Estimated by a model fitted to DFT

HoTl(100) [Pm-3m] covered by TiAl3(001) [I4/mmm] / surrogate r2SCAN+rVV10 / interfacial work of separation: 2.89 J/m2
rock salt-type ScN(001)–Sr(111) interface / surrogate r2SCAN+rVV10 (remark: this method failed its lab check) / interfacial work of separation: 0.68 J/m2
P4/mcc TaTe4(100) on P63/mmc RhTe(10-10) / surrogate r2SCAN+rVV10 / interfacial work of separation: 0.35 J/m2
Pb3O4(100) [Pbam] covered by LaZn5(10-10) [P6/mmm] / surrogate r2SCAN+rVV10 (remark: this method failed a lab check: work of separation) / interfacial work of separation: 3.43 J/m2
YCu5(0001) [P6/mmm] covered by Cu(111) [Fm-3m] / surrogate r2SCAN+rVV10 / interfacial work of separation: 3.46 J/m2
P-3m1 SiTe2(10-10) on P213 PdGa(110) / surrogate r2SCAN+rVV10 / interfacial work of separation: 1.38 J/m2
Sc2S3(001) [Fddd] covered by CuCl(110) [F-43m] / surrogate r2SCAN+rVV10 / interfacial work of separation: 1.02 J/m2
CsO(011) [Immm] covered by Cu3Al(021) [Pmmn] / surrogate r2SCAN+rVV10 (remark: this method failed a lab check: work of separation) / interfacial work of separation: 0.49 J/m2